Within ML-r²SCAN, Hf3RuZr2 (P4/mmm) is found to have a Poisson ratio (ν) of 0.282.
triclinic LaGa$_{8}$Al$_{2}$ (P$\bar{1}$, No. 2) was studied in ML-r²SCAN (remark: probably metallic, and in good metals electrons carry most of the heat), where its κ$_{min}$ equals 0.623 W m-1 K-1.
Mo2FeCoIr2Zn2 (P-4m2) was studied in ML-r²SCAN, where its root-mean-square Fermi velocity equals 2.95 ×10⁵ m/s.
triclinic ScTi$_{3}$Nb (P$\bar{1}$, No. 2) was studied in ML-r²SCAN, where its imaginary part of the interband dielectric function at 1.5 eV equals 31.2.
rhombohedral Co$_{2}$Sn$_{3}$Te$_{3}$ (R$\bar{3}$, No. 148) was studied in ML-DD-r2SCANH with spin-orbit coupling, where its lowest direct band-to-band transition energy minus band gap in DD-r2SCANH equals 0.035 eV.
Within ML-r²SCAN, tetragonal Cs$_{2}$SrAg$_{4}$As$_{2}$O$_{14}$ (I$\bar{4}$2m, No. 121) is found to have a T$_{D}$ derived from the average phonon frequency of 624 K.
Within ML-r²SCAN, monoclinic SiAu$_{2}$Zn$_{6}$ (C2/m, No. 12) is found to have a smallest eigenvalue of the unscreened plasma frequency tensor of 5.53 eV.
Within ML-r2SCAN shifted to the HSE06 gap, rhombohedral Na$_{2}$Sr(TeO$_{3}$)$_{2}$ (R$\bar{3}$m, No. 166) is found to have an Abbe coefficient of 25.7.